Neural-network predictions (not first-principles results)

## CuScS2 (P3m1), F on S's site, in the growth that favours it most
ML-r2SCAN with HSE06 band edges results
remark: further charges may be stable
formation energy with Fermi level in mid gap: 1.28 eV

## RbBeI3 (Pnma)
ML-r2SCAN+rVV10, without spin-orbit coupling, over all directions results
mean electron mass: 0.91 electron masses

## amorphous Y67Al25Zr8 oxide
ML-r2SCAN+rVV10 results
remark: a learned potential made the glass
density: 4.77 g/cm³

## Cs2Cr3O8F4 (001) surface (#5)
ML-r2SCAN+rVV10 results
ionization potential: 7.66 eV